{"formula": "TaPdPt2", "sg": "P4/mmm", "xc": "ML-r2SCAN", "elastic modulus c33 [GPa]": 346}
{"formula": "SeSn2", "sg": "C2/m, no. 12", "xc": "ML-r2SCAN", "elastic modulus c33 [GPa]": 55}
{"formula": "Fe2GaCrO6", "sg": "Cm, no. 8", "xc": "ML-r2SCAN+U and HSE06", "elastic modulus c33 [GPa]": 304}
{"formula": "WRh2Pd", "sg": "I4/mmm, no. 139", "xc": "ML-r2SCAN", "elastic modulus c33 [GPa]": 421}
{"formula": "LaPtInSi2", "sg": "P4/nmm", "xc": "ML-r2SCAN", "elastic modulus c33 [GPa]": 173}
{"formula": "Ca3In18Fe2Ag12Ru25", "sg": "Immm", "xc": "ML-r2SCAN", "elastic modulus c33 [GPa]": 196}
{"formula": "Mn6OF11", "sg": "Cm, no. 8", "xc": "ML-r2SCAN+U", "elastic modulus c33 [GPa]": 154}
{"formula": "ZrAu2BaGa", "sg": "C222_1, no. 20", "xc": "ML-r2SCAN", "elastic modulus c33 [GPa]": 109}
{"formula": "Sr4TaGd5", "sg": "P2_12_12, no. 18", "xc": "ML-r2SCAN", "elastic modulus c33 [GPa]": 41}
{"formula": "EuRu2Bi2", "sg": "P3_221, no. 154", "xc": "ML-r2SCAN and PBEsol+U", "elastic modulus c33 [GPa]": 122}
{"formula": "SnB2O5", "sg": "P2_1/c, no. 14", "xc": "ML-r2SCAN", "elastic modulus c33 [GPa]": 353}
{"formula": "Ca2Sc3B12MoOs3", "sg": "C2, no. 5", "xc": "ML-r2SCAN", "elastic modulus c33 [GPa]": 409}